These calculated values have been blurred a little, so none is exact.

The approximate r²SCAN number for the 3D migration energy Em (upper bound) of migration of the fluorine interstitial in rutile GeO2 (#136, q=+1) is about 2.00 eV.
The value we adopt for the approximate r²SCAN 3D migration energy Em (upper bound) of migration of the argon interstitial in α-quartz GeO2 (#152, q=0) is 1.27 eV.
For a system consisting of Fe migration by the vacancy mechanism in AlN (P63mc, wurtzite, on Al's site, paired with a vacancy of Al, charge -3, unpaired electrons: 5), the approximate r²SCAN 3D migration energy Em (upper bound) is 2.76 eV.
[approximate r²SCAN] The activation barrier for migration along the (0 0 1) plane (upper bound) for migration of the cobalt interstitial in ordered crystalline InGaZnO4 (#10, q=+2, unpaired electrons: 3) is 0.6 eV.
Here the activation barrier for migration along the (2 0 -1) plane (upper bound) for migration of the helium interstitial in β-Ga2O3 (#12, q=0) is given by approximate r²SCAN as about 1.5 eV.
Property: 3D migration energy Em (upper bound); system: migration of the antimony interstitial in β-Ga2O3 (#12, q=+3); approximate r²SCAN value: 2.29 eV.
